Surrogate-model predictions

- RuB₂(001) on an As(0001) substrate: ML-estimated r2SCAN+rVV10 work of separation per unit area 1.7 J/m2
- Fm-3m CoSi2(110) on R-3m KYS2(10-11): ML-estimated r2SCAN+rVV10 (remark: this method failed a lab check: work of separation) work of separation per unit area 0.8 J/m2
- Sn(101) on a ThIr₅(101̄0) substrate: ML-estimated r2SCAN+rVV10 work of separation per unit area 3.1 J/m2
- Fddd Ag2SO4(001) on Pnma SrCO3(100): ML-estimated r2SCAN+rVV10 work of separation per unit area 0.8 J/m2
- Ta₃AlC₂(0001) on a Th₂N₂Te(103) substrate: ML-estimated r2SCAN+rVV10 (remark: this method failed a lab check: work of separation) work of separation per unit area 2.3 J/m2
- Ibam Ti6Ge5(010) on Fm-3m NiSi2(110): ML-estimated r2SCAN+rVV10 work of separation per unit area 2.5 J/m2
- NbAu₂(112̄0) on a Ni₂Si(100) substrate: ML-estimated r2SCAN+rVV10 work of separation per unit area 3.4 J/m2
- Li(110)/YB₂(101̄1): ML-estimated r2SCAN+rVV10 (remark: this method has passed no lab check, and failed one on pairs that react) interface separation energy 1.7 J/m2
- Pm-3m ScPd3(110) on P63/mmc Ti(10-11): ML-estimated r2SCAN+rVV10 work of separation per unit area 4.5 J/m2
- Pd₄Se(110) on a V₂AlC(0001) substrate: ML-estimated r2SCAN+rVV10 work of separation per unit area 5.1 J/m2
- F-43m BAs(111)B on P63/mmc MoS2(0001): ML-estimated r2SCAN+rVV10 work of separation per unit area 0.3 J/m2
- Pt₂Ge(112̄1) on a SrPd₂(111) substrate: ML-estimated r2SCAN+rVV10 work of separation per unit area 2.5 J/m2
- Mo₅Si₃(101) on a LiZn(110) substrate: ML-estimated r2SCAN+rVV10 work of separation per unit area 2.6 J/m2
- Pm-3n V3Ge(110) on Fm-3m Al(110): ML-estimated r2SCAN+rVV10 work of separation per unit area 4.5 J/m2
- RuO₂(100) on a BaAg₂(011) substrate: ML-estimated r2SCAN+rVV10 work of separation per unit area 2.1 J/m2
- P4/nmm PbClF(001) on P42/mnm TiO2(100): ML-estimated r2SCAN+rVV10 work of separation per unit area 0.3 J/m2